Estimated by a model fitted to DFT

A-lanthanum(III) oxide, complex formed by La on the O site and a H interstitial / estimated DFT-HSE06 (remark: shallow levels aren't counted) / transition level above valence band (+4/+2) 2.76 eV
h-boron nitride (P6₃/mmc, no. 194), complex formed by a La atom occupying a B lattice site and a Mg atom occupying a B lattice site / ML-predicted DFT-HSE06 / binding energy (positive if they attract) (La_B(0) + Mg_B(0) → La_B–Mg_B(0)) 1.58 eV
monoclinic hafnium dioxide (P2₁/c, no. 14), complex formed by an Al atom occupying a Hf lattice site and an I atom occupying an O lattice site / estimated DFT-HSE06 (remark: shallow levels aren't counted) / transition level above valence band (+4/+2) 0.99 eV
wurtzite gallium(III) nitride (P6₃mc, no. 186), complex formed by an Y atom occupying a Ga lattice site and the N vacancy / ML-DFT-HSE06 (remark: shallow levels aren't counted) / transition level above valence band (+2/+1) 0.49 eV